At the ML-DFT (r2SCAN) level, a Sn2CoPr(110) slab (space group Cmcm) shows a work function φ of 3.36 eV.
At the ML-DFT (r2SCAN) level, MoIr3 on ZnTe(110) shows an interfacial energy of 1.64 J/m².
At the ML-r²SCAN+U level, ferric antimonate (FeSbO4) (space group Cmmm) (at 300 K) shows a lattice thermal conductivity without isotope scattering of 32.0 W/m-K.
According to ML-DFT (r2SCAN), a neutral C vacancy in S3AlC (space group R-3m) (C-rich) has a defect formation enthalpy ΔHf of 0.89 eV.
According to ML-r²SCAN with HSE06 band edges, a Mg dopant on an Al site in Al3ScO6 (space group C2/m) (in the growth that favours it most) (remark: further charges may be stable) has a defect formation enthalpy with the Fermi energy at midgap of 0.11 eV.
At the ML-r²SCAN+rVV10 level, a neutral Zn vacancy in CuZn2IrS4 (space group I-42m) (Zn-rich) shows a defect formation enthalpy ΔHf of 1.96 eV.
At the ML-r²SCAN+rVV10 level, Ge2P3 (space group P21/c) shows a shear modulus of 25.3 GPa.
According to an ML model of the study of adsorption in HSE06 (starting from r²SCAN's structures), the (0001) surface of Li2BaCaP2 (space group P-3m1) has an adsorption energy E_ads of S at the HSE06 level of -1.37 eV.
At the ML-r²SCAN+rVV10 level, Rb5LaAg2SnSb2S12 (space group P21/c) (at 300 K) shows a lattice thermal conductivity without isotope scattering of 0.38 W/m-K.
According to ML-r²SCAN with HSE06 band edges, a Sm dopant on a Sc site in scandium sesquitelluride (Sc2Te3) (space group P-1) (in the growth that favours it most) (remark: further charges may be stable) has a defect formation enthalpy with the Fermi energy at midgap of 0.32 eV.
According to ML-r²SCAN+rVV10, a-(HfO2)0.718(Al2O3)0.154(Ta2O5)0.077(Sc2O3)0.051 (remark: a learned potential made the glass) has a density of 7.78 g/cm^3.
According to ML-r²SCAN+rVV10 with HSE06 band edges, an Al(111) [Fm-3m]/GeF2(101) [P212121] Schottky contact (remark: this method failed a lab check) has an n-SBH of 2.05 eV.
At the ML-r²SCAN+U level, Gd3BeAlO7 (space group P-1) shows a shear modulus of 78 GPa.
According to ML-DFT (r2SCAN), a PdCu3 contact to GaSb(110) has an interfacial energy of 0.42 J/m².
According to ML-DFT (r2SCAN), ordered GaAs0.8P0.2 (space group P4/ncc) has an effective mass of electrons of 0.159 m_e.
At the ML-r²SCAN+U+rVV10 level, the (11-2) surface of KTi2Cl6 (space group C2/m) (from the bulk band edges) shows an ionization energy of 4.85 eV.
At the ML-r²SCAN+rVV10 level, 2L-LaBr2 (remark: this method failed a lab check) shows an interlayer separation energy of 0.201 J/m².
At the ML-hybrid DFT (HSE06) level, a Fe2Ca3O5(010) slab (space group Immm) (from the bulk band edges) shows an ionization energy of 3.97 eV.
At the ML-DFT (r2SCAN) level, HgBe4I10 (space group C2/m) shows an estimated band gap of 2.50 eV.
According to ML-hybrid DFT (HSE06), Y15Si10Pd3Pt2 (space group P-42m) has an estimated band gap of 0.00 eV.
According to ML-r²SCAN+rVV10 with HSE06 band edges, Fm-3m RbBr(100) on F-43m InP(110) has a VBO (RbBr relative to InP) of -2.12 eV.
At the ML-hybrid DFT (HSE06) level, the (100) surface of YAlN2 (space group Pna21) (from the bulk band edges) shows an ionization energy of 4.00 eV.
According to ML-r²SCAN+U, Mn2Ta4Sr3Ra3O18 (space group P-3m1) has an estimated band gap of 2.70 eV.
At the ML-r²SCAN+rVV10 level, the Sr–Sn antisite pair in SnSr3O (space group Pm-3m) (charge: 0) shows an antisite pair formation energy (nearby sites) of 7.72 eV.